# Output of a DFT surrogate for known or invented materials

| Crystal | Method | Remark | Result |
|---|---|---|---|
| a-Y0.54Si0.43Mg0.03O1.34N0.24 | ML-DFT (r2SCAN) | a learned potential made the glass | estimated band gap (tail states included) 3.77 eV |
| a-Si15As18Sb22Se45 (at.%) | ML-hybrid DFT (HSE06) | a learned potential made the glass | estimated band gap excluding tail states 1.95 eV |
| amorphous Ta43Sc42S15 oxide | ML-DFT (r2SCAN) | a learned potential made the glass | estimated band gap (tail states included) 3.76 eV |
| a-Si24Sb17Te59 (at.%) | ML-hybrid DFT (HSE06) | a learned potential made the glass | estimated band gap excluding tail states 1.64 eV |
| a-Al0.39Si0.37Ti0.24O1.2N0.4 | ML-DFT (r2SCAN) | a learned potential made the glass | estimated band gap (tail states included) 2.17 eV |
| a-Si0.48Al0.23Sc0.2Mg0.09O1.38N0.21 | ML-hybrid DFT (HSE06) | a learned potential made the glass | estimated band gap (tail states included) 4.67 eV |
| amorphous La47Al37Y16 oxide | ML-DFT (r2SCAN) | a learned potential made the glass | estimated band gap (tail states included) 4.05 eV |
| a-Si0.77Ta0.23O1.93N0.12 | ML-hybrid DFT (HSE06) | a learned potential made the glass | estimated band gap (tail states included) 4.26 eV |
| amorphous Si66La34 oxynitride with 14% N | ML-hybrid DFT (HSE06) | a learned potential made the glass | estimated band gap (tail states included) 4.81 eV |
| a-Se80Te20 | ML-hybrid DFT (HSE06) | a learned potential made the glass | estimated band gap excluding tail states 1.73 eV |
| melt-quenched amorphous AlSiOxNy (Al:Si = 56:44, O:N = 91:9) | ML-DFT (r2SCAN) | a learned potential made the glass | estimated band gap (tail states included) 3.82 eV |
| amorphous Se69Al31 oxynitride with 27% N | ML-DFT (r2SCAN) | a learned potential made the glass | estimated band gap (tail states included) 2.43 eV |
| a-Al0.51Sc0.4La0.09O0.86N0.42 | ML-hybrid DFT (HSE06) | a learned potential made the glass | estimated band gap (tail states included) 3.85 eV |
| a-Ga10Ge17Si12Te61 (at.%) | ML-r2SCAN+D3 | a learned potential made the glass | estimated band gap excluding tail states 1.10 eV |
| a-Ge24Sb18Se53S5 (at.%) | ML-hybrid DFT (HSE06) | a learned potential made the glass | estimated band gap excluding tail states 2.04 eV |
| a-Si0.36Al0.27Sc0.23Ti0.14O1.17N0.39 | ML-DFT (r2SCAN) | a learned potential made the glass | estimated band gap (tail states included) 2.43 eV |
| a-Ga4Ge25Te71 (at.%) | ML-hybrid DFT (HSE06) | a learned potential made the glass | estimated band gap excluding tail states 1.24 eV |
| a-Ga6Si22As12Se60 (at.%) | ML-r2SCAN+D3 | a learned potential made the glass | estimated band gap excluding tail states 2.04 eV |
| amorphous SiO2–La2O3 (98 mol% SiO2, 2 mol% La2O3) | ML-DFT (r2SCAN) | a learned potential made the glass | estimated band gap (tail states included) 5.04 eV |
| a-Ga22As10Te68 (at.%) | ML-hybrid DFT (HSE06) | a learned potential made the glass | estimated band gap excluding tail states 1.35 eV |
| a-Ga11S89 (at.%) | ML-r2SCAN+D3 | a learned potential made the glass | estimated band gap excluding tail states 1.89 eV |
| a-Si42Te58 (at.%) | ML-r2SCAN+D3 | a learned potential made the glass | estimated band gap excluding tail states 1.36 eV |
| a-(Al2O3)0.412(SiO2)0.473(La2O3)0.115 | ML-DFT (r2SCAN) | a learned potential made the glass | estimated band gap (tail states included) 4.27 eV |
| a-(Al2O3)0.339(SiO2)0.425(Ta2O5)0.197(La2O3)0.039 | ML-DFT (r2SCAN) | a learned potential made the glass | estimated band gap (tail states included) 3.87 eV |